ReSi2Zr (Pbam) was studied in ML-r²SCAN, where its E_f equals -0.66 eV atom⁻¹.
the BCl5Mg (110) surface (C2/c) was studied in ML-r²SCAN, where its ionization potential equals 8.08 eV.